Properties predicted by machine learning for known or invented materials (not calculations)

ML-DFT-PBEsol gives Sc2LiSb in P63/mmc a ρ(300 K) of 50 μΩ-cm. ML-DFT-PBEsol gives Sc3ZnN in Cmcm a ρ(300 K) of 76 μΩ-cm.